Q: What does ML-r2SCAN give for LaTiSi2 (P-3m1)?
A: The ωp,min is 2.18 eV.

Task: estimate the ML-r2SCAN result for Al3Zn4InPd3Pt (P-6m2).
Answer: atomic volume 15.4 Å^3/atom

Q: What does ML-r2SCAN give for FeSe5 (P-62m) (remark: probably metallic, and in good metals electrons carry most of the heat)?
A: The amorphous limit of the lattice thermal conductivity is 0.439 W m⁻¹ K⁻¹.

Q: What does ML-r2SCAN give for Sr3Au4 (Cmcm)?
A: The N(EF) is 0.408 per eV per atom.